Throughout this document, values are a machine-learned model's estimates of what the named functional would produce, not calculations or measurements. Some random noise has been added.

What does ML-estimated HSE06 give for the binding energy (> 0 is attractive) for neutral pair from neutral constituents of S on O's site next to interstitial Fe in α-quartz SiO2 (P3221)? about 0.5 eV.
Based on ML-estimated HSE06, the binding energy (positive if they attract) (between neutral defects) for a substitutional Co impurity adjacent to a substitutional Br impurity in Si is estimated at 1.6 eV.
Result for Si on a lattice site neighboring an interstitial Zn atom in diamond-cubic Ge, ML-estimated HSE06 level, complex binding energy (neutral pair from neutral constituents, isolated defects minus complex): about 0.8 eV.
For a single molybdenum adatom adjacent to the zirconium adatom in monolayer MoTe2, the binding energy (drop in energy from two distant neutral defects to one neutral pair) expected from ML-estimated HSE06 is about 2.4 eV.
We report the ML-estimated HSE06 binding energy (positive if they attract) (between neutral defects) for interstitial chromium adjacent to an indium-on-silicon substitution in zinc-blende SiGe (long-range-ordered alloy) as 1.58 eV.
Note on the Cu (111)/zircon-structured HfSiO4 (100) interface after the addition of an amount of titanium equivalent to 1/3 ML (remark: this method failed a lab check: a work of adhesion's change between two substrates): relaxed work of separation (impurity left on the energetically preferred surface) with ML-estimated r²SCAN+rVV10 is about 1.5 J m-2.
System: a hydrogen–oxygen defect pair (H_F–O_F) in cubic CaF₂; functional: ML-estimated HSE06; binding energy (positive = bound) for neutral defects: about 3.1 eV.
ML-estimated r²SCAN+rVV10 puts the relaxed work of separation for ilmenite-structured ZnTiO3 (0001) covered first with an amount of carbon equivalent to 1/2 ML and then with Ir (111) (remark: this method failed a lab check: a work of adhesion's change between two substrates) at about 1.1 J m-2.
For reference, the ML-estimated r²SCAN interfacial work of separation (both surfaces relaxed, impurity retained by the one that binds it more strongly) for Zn (0001) bonded to W-terminated tungsten carbide-structured WC (0001) with silicon at a dose of 5.9e14 cm^-2 in between (remark: not checked against measurements) is 2.1 J m-2.
The ML-estimated r²SCAN relaxed separation energy per unit area for the Cr (110)/scheelite-structured PbWO4 (101) interface after the addition of 3.7 aluminum atoms per square nanometre (remark: not checked against measurements) is 2.0 J m-2.
The ML-estimated r²SCAN data give the relaxed film-substrate work of separation for the interface between Au (111) and SrO-terminated cubic perovskite-structured SrTiO3 (001) containing 3.3 hydrogen atoms per square nanometre (remark: not checked against measurements) as about 0.64 J m-2.
This section concerns carbon at an interstitial site at the buried interface of Zr3In-covered Si (001) (remark: an idealized interface), whose minimum segregation energy (interface minus semiconductor interior, at the most favourable site) in ML-estimated r²SCAN is -3.19 eV.
We report the ML-estimated r²SCAN relaxed film-substrate work of separation for Au (111) in contact with rock salt-structured TiN (001) across an interface containing boron at a coverage of 0.42 ML (remark: not checked against measurements) as about 1.6 J m-2.
